* LiPtS$_2$ (No. 146): ML-HSE06 predicted bandgap energy 1.34 eV
* Al$_2$Cu$_7$Mg$_2$W$_7$ (No. 44): ML-HSE06 predicted bandgap energy 0.00 eV
* Fr3(B12H12)I (R-3m): ML-HSE06 predicted bandgap energy 5.40 eV
* Ag$_4$BaSi$_2$SrTe$_8$ (No. 46): ML-DD-r²SCANH with spin-orbit coupling predicted bandgap energy 0.99 eV
* CoGe$_2$O$_8$Pb$_2$Zn (No. 143): ML-HSE06 predicted bandgap energy 3.73 eV
* GeO$_4$Ra$_2$ (No. 198): ML-HSE06 predicted bandgap energy 4.89 eV
* C4H2O2SCl2 (P-1): ML-HSE06 predicted bandgap energy 3.92 eV
* CeNi$_6$Zn$_6$ (No. 71): ML-HSE06 predicted bandgap energy 0.00 eV
* PtS$_3$TlU (No. 63): ML-HSE06 predicted bandgap energy 0.08 eV
* Cl$_5$CsI$_2$ (No. 11): ML-HSE06 predicted bandgap energy 2.65 eV
* zinc selenate (No. 82): ML-DD-r²SCANH with spin-orbit coupling predicted bandgap energy 8.23 eV
* MoSb2O6 (P21/c): ML-HSE06 predicted bandgap energy 2.44 eV
* GeK$_2$MgS$_4$ (No. 2): ML-HSE06 predicted bandgap energy 3.85 eV
* Sr7O6S (R3): ML-HSE06 predicted bandgap energy 4.32 eV
* Ag$_7$CdCe$_8$Cr$_8$O$_{32}$ (No. 42): ML-HSE06 predicted bandgap energy 0.87 eV
* AgF$_6$IrLi (No. 163): ML-HSE06 predicted bandgap energy 1.54 eV
* Tm4Nb15Ge15C (R3): ML-HSE06 (remark: 4f levels left out) predicted bandgap energy 0.00 eV
* CaCsH$_4$K (No. 63): ML-HSE06 predicted bandgap energy 4.16 eV
* Ra2Ca(VO)2(PO4)4 (Pc): ML-HSE06 predicted bandgap energy 3.44 eV
* CsKNa2Cr2O8 (P1): ML-G0W0 with spin-orbit coupling predicted bandgap energy 5.88 eV
* O$_{12}$Pm$_4$Ti$_3$ (No. 1): ML-HSE06 (remark: 4f levels left out) predicted bandgap energy 4.46 eV
* Si$_2$Te$_2$Y$_3$ (No. 187): ML-HSE06 predicted bandgap energy 0.00 eV
* H$_2$MgO$_8$Se$_2$ (No. 14): ML-HSE06 predicted bandgap energy 5.74 eV
* Cs$_9$CuK$_9$Si$_3$Sn$_{13}$ (No. 166): ML-HSE06 predicted bandgap energy 0.80 eV
* Ca$_2$N$_4$Nb$_2$S (No. 62): ML-HSE06 predicted bandgap energy 2.14 eV
* Sc3ZrO6 (R-3): ML-HSE06 predicted bandgap energy 0.36 eV
* SrCuBi (P-6m2): ML-HSE06 predicted bandgap energy 0.00 eV
* GeHfTe (No. 198): ML-DD-RSH-CAM with spin-orbit coupling predicted bandgap energy 0.39 eV
* C$_{10}$H$_{20}$Cl$_2$N$_2$O$_2$Si$_2$ (No. 14): ML-HSE06 predicted bandgap energy 5.82 eV
* ordered RuSe$_{0.5}$S$_{1.5}$ (No. 148): ML-HSE06 predicted bandgap energy 1.35 eV
* CuSbSeTe (No. 62): ML-HSE06 predicted bandgap energy 1.05 eV
* Al$_2$As$_6$K$_2$LiNa$_9$ (No. 1): ML-DD-r²SCANH with spin-orbit coupling predicted bandgap energy 1.68 eV